ML-r2SCAN gives a HfRh/BP (110) Schottky contact an interface energy per unit area of 0.86 J/m^2.